In place of calculations or measurements, all entries below give a machine-learned model's estimate of what the named method would yield. Some random noise has been added.

This section concerns the defect formed when a single O vacancy captures an extra Co atom between lattice sites in MgO, whose binding energy (separated minus paired, all defects neutral) in surrogate HSE06 is about 4.6 eV.
Question: For a defect pair in BN (P63/mmc) with a single Al interstitial next to Ga on the B sublattice, what is the pair binding energy (neutral charge states, negative if unbound) in surrogate HSE06? Answer: 2.6 eV.
The value we adopt for the surrogate HSE06 pair binding strength (energy by which the neutral pair lies below its separate neutral constituents) of WS2 (P63/mmc) with a single Cu atom replacing W sitting right next to interstitial Ru is 3.4 eV.
Surrogate HSE06 | a complex of a single H interstitial and the Ta-on-Sn substitution at nearest-neighbour separation in SnO (P4/nmm) | pair binding energy (neutral charge states, negative if unbound) | about 2.1 eV
Q: What is the surrogate HSE06 defect-defect binding energy for rutile SnO2 containing Ta at an interstitial site and the Ni_i defect as nearest neighbours (remark: all defects neutral)? A: 0.26 eV.
The surrogate HSE06 binding energy for Zr on the Te sublattice and S at a site normally held by Mo in adjacent positions in the monolayer MoTe2 lattice (remark: all defects neutral) is 3.05 eV.
Our surrogate HSE06 estimate of the defect-defect binding energy for a pair of adjacent defects in diamond comprising a substitutional vanadium atom and a single Nb atom replacing C (remark: all defects neutral) is 2.8 eV.
Going by surrogate HSE06, the defect-pair binding energy (all species neutral, positive for attraction) for bulk 2H-WS2 containing an interstitial vanadium atom and a single Ta interstitial as nearest neighbours should be 1.0 eV.
In surrogate HSE06, the defect-pair binding energy associated with Ga occupying one Zn site and an empty S lattice site side by side in ZnS (F-43m) (remark: all defects neutral) is 1.3 eV.
If surrogate HSE06 is used for a pair of adjacent defects in AlAs (F-43m) comprising one Br atom in place of a host As atom and Ta at a site normally held by Al, the resulting complex binding energy (sum of the two neutral formation energies minus that of the neutral pair) is 0.3 eV.
